## TiRe$_{3}$C$_{6}$ (space group P6$_{3}$/mcm, #193)
ML-r²SCAN results
bulk modulus: 349 GPa

## monolayer α-In2Se3 (octahedral In down) on TiC(100)
ML-r²SCAN+rVV10 results
unrelaxed work of separation: 0.57 J/m²

## WO$_{3}$(001) covered by KNiF$_{3}$(100)
ML-r²SCAN+rVV10 results
remark: this method failed a lab check
work of separation: 0.52 J/m²

## (Y,Yb)O$_{x}$-inserted amorphous SiO$_{2}$/HfO$_{2}$ (inserted cations: 75% Y, 25% Yb)
ML-r²SCAN results
remark: a learned potential made the glass; this method failed a lab check; the HfO2 is largely crystalline
threshold shift: -0.365 V

## Mg$_{3}$ZnBi$_{3}$SbS$_{10}$ (space group P$\bar{1}$, #2), neutral sulfur-site vacancy, under sulfur-rich conditions
ML-r²SCAN results
formation energy: 1.98 eV

## Mg$_{7}$Cd$_{3}$Se$_{2}$S$_{8}$ (space group Pmn2$_{1}$, #31)
ML-r²SCAN results
remark: without LO-TO splitting
highest zone-center phonon: 383 cm-1

## ZnBeTe2 (space group P-4m2)
ML-HSEsol results
predicted band gap: 2.48 eV

## (111)-oriented Ba$_{3}$CrO surface (space group Pm$\bar{3}$m, #221)
ML-PBEsol results
work function: 2.65 eV